* RbZnScF6 (space group Imma), Ba_Rb: ML-r2SCAN with HSE06 band edges (remark: further charges may be stable) trap level E_t − E_v (+/0) 6.09 eV
* AgCd2InS4 (space group I-42m), Tm_Cd: ML-DD-RSH-CAM (remark: further charges may be stable; 4f levels left out) trap level E_t − E_v (+/0) 2.25 eV